Rough figures, taken from calculations and perturbed at random.

If approximate r²SCAN is used for the S-doped Cu Σ13(320) GB (S_i at site 1 + S_Cu at the open site), the resulting segregation energy normalized by the number of defects is about -1.32 eV.
For the C-decorated Σ17(530) boundary in Cu (interstitial position 1), approximate r²SCAN (Ansatz, on a learned potential's structure, mesh ang: 45) gives the segregation energy normalized by the number of defects as about -0.67 eV.
Evaluating the segregation energy normalized by the number of defects for the N-doped Mo Σ3(112) grain boundary (interstitial site 1) with approximate LDA (VASP, on a learned potential's structure) gives about -2.02 eV.
This section concerns a Σ9(114) grain boundary in Ir with its roomy atom taken out and its tight atom taken out, in a 2-fold cell, whose segregation energy normalized by the number of defects in approximate r²SCAN is -0.14 eV.
The approximate r²SCAN (Ansatz, on a learned potential's structure, grain ang: 14, mesh ang: 32, relaxed ang: 10) data give the segregation energy normalized by the number of defects for a (21-30) grain boundary in Ru with C in hole 1 as about -1.69 eV.
Going by approximate r²SCAN, the segregation energy normalized by the number of defects for the Σ11(113) iridium grain boundary interstitially co-doped with silicon at site 1 and boron at sites 2 and 3 in a 2-fold cell should be -0.6 eV.
The approximate r²SCAN (Ansatz, on a learned potential's structure, grain ang: 14, mesh ang: 24, relaxed ang: 10) value of the segregation energy normalized by the number of defects for a Σ5(210) grain boundary in Ir with substitutional Cl at the loose site is -1.92 eV.
The approximate r²SCAN (VASP, on a learned potential's structure, cutoff ev: 450, mesh ang: 32) prediction for the segregation energy normalized by the number of defects of a Σ5(210) boundary in Cu with O segregated interstitially at positions 1, 2 and 3 is about -0.5 eV.
